Rough figures, taken from calculations and perturbed at random

Q: What does approximate HSE06 give for Hf on Ge's site next to N on O's site in alpha-quartz GeO2 (P3121)?
A: The E(+1/0) − E_VBM is 1.84 eV.

Q: What does approximate HSE06 give for the In_Hf-Mg_Hf pair in monoclinic HfO2 (remark: the host may rearrange around In_Hf–Mg_Hf(0))?
A: The 0/-1 ionization level above the VBM is 1.11 eV.

Q: What does approximate HSE06 give for the nearest-neighbour configuration of a single As atom replacing Ga and substitutional O on the As site in zinc-blende GaAs (remark: at or just beyond a band edge in HSE06)?
A: The (-1/-3) level measured from the valence band maximum is 1.74 eV.

Q: What does approximate HSE06 give for the P_Si-H_i complex in diamond cubic Si?
A: The binding energy for E_F pinned at the conduction band's bottom is 0.9 eV.

Task: estimate the approximate HSE06 result for Mg_i carrying total charge +2 in Al2O3 (corundum).
Answer: energy barrier for diffusion (excluding formation) (in all three dimensions) 2.67 eV

Task: estimate the approximate HSE06 result for a single Zr vacancy immediately neighbouring the Ti_Zr substitutional defect in monoclinic ZrO2 (remark: some electrons of Ti_Zr–v_Zr(-5) may be the host's own; Ti_Zr–v_Zr(-5) may not be converged; Ti_Zr–v_Zr can rearrange into a lower defect).
Answer: transition level for -4/-5 relative to the VBM 4.18 eV

Q: What does approximate r2SCAN give for Ga migration by the vacancy mechanism in ZnTe (F-43m) (zinc-blende, on Zn's site, paired with a vacancy of Zn, charge -1)?
A: The hopping barrier for long-range diffusion (in all three dimensions) is 1.24 eV.

Q: What does approximate HSE06 give for Mg substituting for Si paired with As at a site normally held by Si at nearest-neighbour distance in 4H-SiC?
A: The +1/0 charge-state transition energy above the VBM is 0.14 eV.

Q: What does approximate HSE06 give for Mn on Ga's site next to O on N's site in wurtzite GaN?
A: The ε(+2/+1) above the valence band maximum is 0.67 eV.

Task: estimate the approximate HSE06 result for a complex of a single N interstitial and Zr substituting for Al at nearest-neighbour separation in w-AlN.
Answer: complex binding energy for total charge +2 -0.55 eV

Task: estimate the approximate r2SCAN result for In migration by the vacancy mechanism in BN (F-43m) (zinc-blende, on B's site, paired with a vacancy of B, charge -3).
Answer: migration barrier (in all three dimensions) 3.36 eV

Q: What does approximate HSE06 give for the first-neighbour pair formed by F at a site normally held by O and the Al_Si substitutional defect in zircon, ZrSiO4?
A: The binding energy (positive if they attract) (Al_Si(-1) + F_O(0) → Al_Si–F_O(-1)) is 0.7 eV.

Q: What does approximate HSE06 give for the 1NN complex of F occupying one O site with C on the Si sublattice in alpha-quartz SiO2?
A: The binding energy when E_F lies at the valence band's top is 1.61 eV.

Task: estimate the approximate HSE06 result for the Mg-on-Ga substitution immediately neighbouring one Mg atom in place of a host Ga atom in zinc-blende GaP.
Answer: neutral complex dissociation energy 0 eV

Q: What does approximate r2SCAN give for Mn migration by the interstitial mechanism in La2O3 (P-3m1) (hexagonal, charge +3, unpaired electrons: 4) (remark: The lowest form's or the saddle's largest moves, in the smaller cell and then in HSE06, add up to over 0.8 Å, so HSE06's value is less sure)?
A: The diffusion barrier (within the (0 0 1) plane) is 1.18 eV.

Q: What does approximate HSE06 give for a complex of In substituting for Ge and S replacing a Ge atom in Ge-I (remark: a level of In_Ge–S_Ge(-1) may be missing)?
A: The transition level below conduction band (0/-1) is -0.03 eV.

Task: estimate the approximate HSE06 result for N occupying one O site with the F-on-O substitution as its nearest neighbour in rhombohedral LaAlO3 (R-3c) (remark: the host may rearrange around F_O–N_O(+3); the host may rearrange around F_O–N_O(+2)).
Answer: distance of the +3/+2 level below the conduction band 4.34 eV

Task: estimate the approximate r2SCAN result for Al migration by the vacancy mechanism in Ir (Fm-3m) (fcc, on Ir's site, paired with a vacancy of Ir).
Answer: activation energy for migration (in all three dimensions) 2.88 eV

Q: What does approximate HSE06 give for a B_C substitution next to germanium substituting for carbon in diamond (C)?
A: The reaction energy gain for B_C(-1) + Ge_C(0) + 2 h⁺ → B_C–Ge_C(+1) is 1.16 eV.

Task: estimate the approximate HSE06 result for interstitial O next to interstitial O in β-Si3N4 (remark: O_i–O_i(-4) may not be converged; O_i–O_i can rearrange into a lower defect; the host may rearrange around O_i(-2)).
Answer: energy released by the reaction O_i(-2) + O_i(-2) → O_i–O_i(-4) -1.44 eV

Q: What does approximate HSE06 give for C on O's site next to F on O's site in Hf0.5Zr0.5O2 in hafnia's polar orthorhombic form, with Hf and Zr in alternate (001) planes (remark: the host may rearrange around C_O–F_O(+5); the host may rearrange around C_O(+4))?
A: The pair binding energy (C_O(+4) + F_O(+1) → C_O–F_O(+5)) is -0.15 eV.

Q: What does approximate HSE06 give for one H atom in an interstitial position next to one H atom in an interstitial position in rock-salt MgO?
A: The +2/0 thermodynamic level (from VBM) is 3.51 eV.

Task: estimate the approximate HSE06 result for the Nb_W-V_W pair in bulk 2H-WSe2.
Answer: 0/-1 level, VBM-referenced -0.11 eV

Task: estimate the approximate HSE06 result for a nearest-neighbor pair of a Zr_In substitution and nitrogen in place of one oxygen atom in bixbyite In2O3.
Answer: binding energy (positive if they attract) (Fermi level at the conduction band's bottom) 0.42 eV